Machine-learning estimates, not calculations

| compound | method | remark | work of separation [J/m²] |
|---|---|---|---|
| film of C40 TaGe2(10-10) on hexagonal Ti2GaC(0001) | estimated r2SCAN+rVV10 | - | 4.04 |
| film of monoclinic MoO2(010) on fcc Al(111) | estimated r2SCAN+rVV10 | - | 2.58 |
| film of hexagonal AuSn(10-10) on hexagonal Sr(10-10) | estimated r2SCAN+rVV10 | - | 1.92 |
| film of B2 ErMg(100) on cubic CaO(100) | estimated r2SCAN+rVV10 | this method failed a lab check: work of separation | 1.06 |
| film of hexagonal Re(0001) on tetragonal CuAl2(110) | estimated r2SCAN+rVV10 | - | 4.51 |
| film of tetragonal YB4(100) on monoclinic Ni3Sn4(100) | estimated r2SCAN+rVV10 | - | 2.61 |
| R-3m Y2C(0001) on 4H SiC(0001)A | estimated r2SCAN+rVV10 | this method failed a lab check: work of separation | 3.64 |
| Pt3Sn(111)/ZrN(001) (rock salt type) stack | estimated r2SCAN+rVV10 | this method has passed no lab check, and failed one on pairs that react | 2.88 |
| P63/mmc Re(10-11) on Pmc21 AlGaN2(010) [wurtzite (10-10)] | estimated r2SCAN+rVV10 | this method failed a lab check: work of separation | 3.54 |
| film of δ-Ni2Si(100) on α-NdB3O6(10-1) | estimated r2SCAN+rVV10 | this method failed a lab check: work of separation | 1 |
| film of cubic Sc3InN(110) on tetragonal CuAl2(110) | estimated r2SCAN+rVV10 | - | 2.57 |
| film of α-Ti3AlC2(0001) on cubic PdCu3(100) | estimated r2SCAN+rVV10 | - | 4.61 |
| film of hexagonal Ti5Si3(10-10) on cubic LaPd3(111) | estimated r2SCAN+rVV10 | - | 3.13 |
| film of tetragonal Hf3Te2(001) on hexagonal AlN(11-20) | estimated r2SCAN+rVV10 | this method failed a lab check: work of separation | 0.56 |
| film of tetragonal Ni2B(110) on tetragonal InBi(001) | estimated r2SCAN+rVV10 | - | 2.69 |
| film of β-Ta2N(10-10) on trigonal SrMg2N2(0001) | estimated r2SCAN+rVV10 | this method failed a lab check: work of separation | 2.25 |
| film of hexagonal Ti5Si3(0001) on cubic Cs2SnCl6(111) | estimated r2SCAN+rVV10 | this method failed a lab check: work of separation | 1.97 |
| film of hexagonal NiAs(10-10) on fcc Pd(100) | estimated r2SCAN+rVV10 | - | 3.09 |
| Pt(001)/CoSi(001) (FeSi type) stack | estimated r2SCAN+rVV10 | this method has passed no lab check, and failed one on pairs that react | 4.18 |
| C2/m TaAs2(20-1) on Fm-3m NbN(100) | estimated r2SCAN+rVV10 | - | 1.64 |
| film of orthorhombic BiTi8O7(010) on bcc Nb(100) | estimated r2SCAN+rVV10 | - | 2.48 |
| film of tetragonal BaTe2(112) on rhombohedral NaYS2(0001) | estimated r2SCAN+rVV10 | - | 0.55 |
| film of orthorhombic W2C(111) on M'-GdTaO4(11-1) | estimated r2SCAN+rVV10 | this method failed a lab check: work of separation | 2.33 |
| film of tetragonal TiH2(112) on SnSe(100) [Pnma] | estimated r2SCAN+rVV10 | this method failed a lab check: work of separation | 0.93 |
| film of stannite Cu2CdSnTe4(101) on orthorhombic CaSO4(100) | estimated r2SCAN+rVV10 | - | 0.22 |
| P4/mmm FePt(001) on Cmcm NiB(010) | estimated r2SCAN+rVV10 | - | 4.23 |
| film of tetragonal Ag2BaGeS4(110) on trigonal AgScSe2(10-12) | estimated r2SCAN+rVV10 | - | 0.87 |
| film of cubic LaPd3(110) on orthorhombic P2O5(100) | estimated r2SCAN+rVV10 | this method failed a lab check: work of separation | 0.85 |
| film of hexagonal CdS(11-20) on hexagonal CdSe(11-20) | estimated r2SCAN+rVV10 | - | 0.93 |
| film of cubic AuZn(100) on cubic NaCl(110) | estimated r2SCAN+rVV10 | this method failed a lab check: work of separation | 0.5 |
| Co(0001) on Hf-ended SrHfO3(101) (orthorhombic perovskite structure) | estimated r2SCAN+rVV10 | this method failed a lab check: a work of adhesion's change between two substrates | 1.67 |
| film of cubic NiAl(110) on hexagonal CdSe(0001)A | estimated r2SCAN+rVV10 | this method failed a lab check: work of separation | 1.06 |